ML estimates for materials that may not exist:

Crystal	Functional	Remark	Young's modulus [GPa]
amorphous Ga43Si25Se32	ML-r2SCAN+rVV10	a learned potential made the glass	68
melt-quenched amorphous B67N28Si5 (density 2.803 g/cm³)	ML-r2SCAN+rVV10	a learned potential made the glass	405
melt-quenched amorphous HfO2–TiO2–Ga2O3 (58.1 mol% HfO2, 30.2 mol% TiO2, 11.7 mol% Ga2O3)	ML-r2SCAN+rVV10	a learned potential made the glass	135
melt-quenched amorphous Si13Sb38Te49 (at.%)	ML-r2SCAN+rVV10	a learned potential made the glass	21.0
melt-quenched amorphous As3Te65S32 (at.%)	ML-r2SCAN+rVV10	a learned potential made the glass	17.7
amorphous Si63Al23Y14 oxide	ML-r2SCAN+rVV10	a learned potential made the glass	80
melt-quenched amorphous TiO2–La2O3–Nb2O5–PbO (52.9 mol% TiO2, 16.1 mol% La2O3, 12.9 mol% Nb2O5, 18.1 mol% PbO)	ML-r2SCAN+rVV10	a learned potential made the glass	81
amorphous Ge45Sb23Te19Se13	ML-r2SCAN+rVV10	a learned potential made the glass	36.1